Estimated by a model fitted to DFT

Formula  Method  Remark  Work of separation [J/m²]
P4/mbm V3B2(100)/R-3c InF3(01-12) interface  ML-predicted r2SCAN+rVV10  this method failed a lab check: work of separation  2.39